ML-r²SCAN+U gives Sr2MgTeO6 (No. 87) an effective mass of electrons of 0.43 mₑ.

ML-r²SCAN+rVV10 predicts that the Ta(100)–1L-BiOCl interface has a work of adhesion W_adh for rigid separation of 1.06 J/m².

ML-DFT (r2SCAN) gives MgHf2In3 (No. 65) a ħω_p of 4.36 eV.

an ML model of a learned potential gives amorphous Ge23As77 a mass density ρm of 4.67 g/cm^3.

ML-DFT (r2SCAN) gives Sc2LuSbO7 (No. 74) an estimated bandgap energy of 3.50 eV.

ML-r²SCAN+rVV10 on a learned potential's paths gives interstitial tellurium diffusion in Sc5Te6Pd2S (No. 2) (path: the easiest) an E_mig of 0.42 eV.

ML-hybrid DFT (HSE06) gives Ca2Mn2O7 (No. 2) an electronic part of the relative permittivity (εel) of 3.89.

ML-hybrid DFT (HSE06) gives substitutional lanthanum on the silver site (La_Ag) in Ag2InScO4 (No. 164) (remark: further charges may be stable) a (+/0) defect level above the top of the valence band of 2.13 eV.

ML-DFT (r2SCAN) gives amorphous SiO2/HfO2 with an oxide layer of 75% Ga and 25% Po (remark: a learned potential made the glass; this method failed a lab check; the HfO2 is largely crystalline) a ΔVth of -0.291 V.

ML-DFT (r2SCAN) predicts that Sr2Bi2P4Pd3S7 (Pcca) has a high-frequency dielectric constant ε∞ (r2SCAN) of 9.3.

ML-DFT (r2SCAN) gives K6Ge2O7 (No. 14) (at 300 K) a monoisotopic lattice thermal conductivity of 0.90 W/(m·K).

ML-r²SCAN+rVV10 with HSE06 band edges gives monolayer BiOCl on NbC(100) (remark: this method failed a lab check) a Schottky barrier Φn of -0.45 eV.